Surrogate-model predictions

We ran ML-r2SCAN+rVV10 on MgF₂(110) with a HoTl(110) overlayer (remark: this method failed a lab check: work of separation) and found that its ideal work of separation is 0.88 J/m².
We ran ML-r2SCAN+rVV10 on Pd(110) with a Mo₂C(111) overlayer and found that its ideal work of separation is 4.75 J/m².